Output of a DFT surrogate for real and hypothetical materials.

MnTa<sub>3</sub>Ca<sub>4</sub>O<sub>13</sub> in #25 by ML-r2SCAN meta-GGA → ΔE<sub>f</sub> -3.2 eV per atom
VY<sub>4</sub>P<sub>5</sub> in #5 by ML-r2SCAN meta-GGA → ΔE<sub>f</sub> -1.5 eV per atom
AuSrAgO<sub>2</sub> in #143 by ML-r2SCAN meta-GGA → ΔE<sub>f</sub> -1.3 eV per atom
In<sub>5</sub>CdTm<sub>2</sub> in #174 by ML-r2SCAN meta-GGA → ΔE<sub>f</sub> -0.4 eV per atom
CaNbCd in #129 by ML-r2SCAN meta-GGA → ΔE<sub>f</sub> -0.1 eV per atom
Cu<sub>3</sub>Pt<sub>6</sub>Co<sub>2</sub> in #166 by ML-r2SCAN meta-GGA → ΔE<sub>f</sub> -0.1 eV per atom
PtPdCo in #63 by ML-r2SCAN meta-GGA → ΔE<sub>f</sub> -0.1 eV per atom
HoTc3PC2S10 in P-1 by ML-r2SCAN meta-GGA → ΔE<sub>f</sub> -0.7 eV per atom